Estimates from a network trained on simulations for real and hypothetical materials:

ML-r2SCAN with hybrid band edges run on amorphous Ta0.7La0.3O1.89N0.21/GaP stack (remark: a learned potential made the glass; this method failed a lab check) finished: conduction band lineup (Ta0.7La0.3O1.89N0.21 measured from GaP) = 0.8 eV
ML-r2SCAN+rVV10 with HSE06 band edges run on cubic ZnTe(110) covered by rhombohedral Ca2PI(10-14), fit 2 finished: valence band lineup (Ca2PI measured from ZnTe) = -0.2 eV
ML-r2SCAN+rVV10 with HSE06 band edges run on orthorhombic CaZrO3(001) covered by cubic NaCl(100) finished: valence band lineup (NaCl measured from CaZrO3) = -1.1 eV
ML-r2SCAN meta-GGA run on amorphous Si39La31Sc25Al5 oxynitride with 37% N (remark: a learned potential made the glass) finished: formation energy per atom = -2.6 eV per atom
ML-r2SCAN meta-GGA run on La5Mg9Zn10Pt10 [P3m1] finished: shear modulus G = 28 GPa
ML-r2SCAN meta-GGA run on Zr2MnNa2S6 [C2/m] finished: bulk modulus B = 43 GPa
ML-r2SCAN+D4 run on As2S3 [P-1] finished: estimated bandgap = 2.1 eV
ML-r2SCANh run on Si3O4 [I41/amd] finished: estimated bandgap = 3.9 eV